# ML estimates for possibly hypothetical materials

formula; theory; remark; formation energy [eV per atom]
glassy GeSiS (atomic ratio Ge:Si:S = 14:7:79); ML-r2SCAN+D3; a learned potential made the glass; -0.22